monoclinic intermetallic La₂Rh₂Mo₃ (space group C2/m) / ML-r2SCAN / stiffness matrix element C13: 93 GPa
tetragonal Al₂Ba₃Cu₄Mg₁₂Zn₄ (space group I4/mmm) / ML-r2SCAN / stiffness matrix element C13: 27 GPa